According to ML-DFT (r2SCAN), triclinic K<sub>2</sub>PbTe<sub>2</sub> (P1) has an effective g<sub>33</sub> along the optimum direction of 215 mV m/N.

According to ML-DFT (r2SCAN), tetragonal O<sub>7</sub>Si<sub>2</sub>Sm<sub>4</sub>Te<sub>3</sub> (I4<sub>1</sub>/amd) has an average ħω_LO of 35.2 meV.

At the ML-DFT (r2SCAN) level, triclinic Cu<sub>6</sub>La<sub>6</sub>Nb<sub>14</sub>Pd<sub>7</sub>Zr<sub>3</sub> (P-1) shows an absorption cross section per particle volume (C<sub>abs</sub>/V) for a small sphere immersed in water, 400 to 700 nm of 13.7 μm²/μm³.

According to ML-DFT (r2SCAN), rhombohedral Ca<sub>6</sub>Pt<sub>7</sub> (R-3m) has a free-carrier plasma energy without interband screening of 3.23 eV.